{"formula": "Mg2CdZn2S5", "sg": "I-4m2", "case": "at 300 K", "xc": "ML-r2SCAN+rVV10", "lattice thermal conductivity κL for 100 nm grains [W/m·K]": 5.0}
{"formula": "LaAsO4", "sg": "I4_1/amd", "case": "at 300 K", "xc": "ML-DFT (r2SCAN)", "lattice thermal conductivity κL for 100 nm grains [W/m·K]": 5.8}
{"formula": "CdAl4Sb4Se", "sg": "R3m", "case": "at 300 K", "xc": "ML-r2SCAN+rVV10", "lattice thermal conductivity κL for 100 nm grains [W/m·K]": 6.3}
{"formula": "CaAuF5", "sg": "P-1", "case": "at 300 K", "xc": "ML-DFT (r2SCAN)", "lattice thermal conductivity κL for 100 nm grains [W/m·K]": 1.47}
{"formula": "Sr6InCr(ScO3)6", "sg": "R-3", "case": "at 300 K", "xc": "ML-r2SCAN+U", "lattice thermal conductivity κL for 100 nm grains [W/m·K]": 2.46}
{"formula": "Th2SbON", "sg": "I-4m2", "case": "at 300 K", "xc": "ML-DFT (r2SCAN)", "lattice thermal conductivity κL for 100 nm grains [W/m·K]": 5.3}
{"formula": "barium zinc molybdenum oxide Ba3ZnMoO6", "sg": "R-3c", "case": "at 300 K", "xc": "ML-r2SCAN+U", "lattice thermal conductivity κL for 100 nm grains [W/m·K]": 1.84}
{"formula": "ScMoSbO6", "sg": "Pbca", "case": "at 300 K", "xc": "ML-DFT (r2SCAN)", "lattice thermal conductivity κL for 100 nm grains [W/m·K]": 2.37}
{"formula": "yttrium zinc platinum oxide Y2ZnPtO6", "sg": "P2_1/c", "case": "at 300 K", "xc": "ML-DFT (r2SCAN)", "lattice thermal conductivity κL for 100 nm grains [W/m·K]": 3.42}
{"formula": "sodium lithium silver sulfide Na2Li15Ag3S10", "sg": "P2_1/c", "case": "at 300 K", "xc": "ML-DFT (r2SCAN)", "lattice thermal conductivity κL for 100 nm grains [W/m·K]": 0.97}
{"formula": "CaBi2Ta2O9", "sg": "Cmc21", "case": "at 300 K", "xc": "ML-DFT (r2SCAN)", "lattice thermal conductivity κL for 100 nm grains [W/m·K]": 1.53}
{"formula": "KNaCu6S4", "sg": "P-3m1", "case": "at 300 K", "xc": "ML-r2SCAN+rVV10", "lattice thermal conductivity κL for 100 nm grains [W/m·K]": 0.93}